Surrogate-model predictions

surrogate HSE06 gives a single Mo atom replacing Y and the N interstitial on neighbouring sites in cubic Y2O3 an energy released by the reaction Mo_Y(0) + N_i(-3) → Mo_Y–N_i(-3) of 1.06 eV.
ML-HSE06 predicts that the nearest-neighbour configuration of the F interstitial and B substituting for Ge in diamond-cubic Ge [Fd-3m] has a binding energy (Fermi level at the conduction band's bottom) of -0.2 eV.
estimated HSE06 predicts that P at a site normally held by O as a nearest neighbour of substitutional La on the Ti site in tetragonal SrTiO3 (remark: shallow levels aren't counted) has a location of ε(+2/0) above the valence band edge of 2 eV.
ML-predicted HSE06 gives Nb on Al's site next to Y on Al's site in alpha-Al2O3 [R-3c] a E_B (neutral) of 0.31 eV.
surrogate HSE06 gives the C_i-Li_i complex in rutile TiO2 a fixed-charge binding energy (q = +5) of 0.12 eV.
surrogate HSE06 predicts that the C_B-Y_B pair in bulk hexagonal BN has a E_B (neutral) of 0.76 eV.
ML-HSE06 predicts that a sodium atom at an interstitial site beside a germanium atom occupying a calcium site in CaF2 [Fm-3m] (remark: shallow levels aren't counted) has a transition level above valence band (+1/-1) of 7.09 eV.
ML-estimated HSE06 gives Ge_i, q = -2 in GaP (zinc-blende) a migration barrier of 1.12 eV.
ML-HSE06 predicts that the C_Si-Sr_Si pair in low quartz (SiO2) (remark: shallow levels aren't counted) has a transition level above valence band (+2/+1) of 0.61 eV.
ML-estimated HSE06 gives the Al-on-Hf substitution and N at an interstitial site on neighbouring sites in monoclinic HfO2 an equilibrium binding energy at the host's own trapped hole's level of 2.31 eV.
estimated HSE06 gives the Al_Si substitutional defect paired with substitutional Ca on the Si site at nearest-neighbour distance in zircon, ZrSiO4 (remark: shallow levels aren't counted) an energy of the -2/-3 transition above the valence band top of 2.35 eV.
surrogate HSE06 gives a single K interstitial as a nearest neighbour of a single Zr atom replacing Sn in rutile SnO2 a complex binding energy with E_F at the conduction band's bottom of 0.15 eV.
ML-DFT-r2SCAN gives interstitial vanadium diffusion in rhombohedral LaAlO3 [R-3c] (3+ charge state) a migration barrier of 1.83 eV.
ML-estimated HSE06 gives Cd on Ga's site next to Sr on Ga's site in monoclinic Ga2O3 a binding energy (positive if they attract) (Fermi level at the host's own trapped hole's level) of 0.1 eV.
ML-predicted HSE06 predicts that Bi on Si's site next to P on Si's site in 4H-SiC [P63mc] has a binding energy of the neutral pair of 1.46 eV.
surrogate HSE06 gives Ga migration by the interstitial mechanism in GeO2 [P42/mnm] (rutile, charge +1) a migration barrier of 0.5 eV.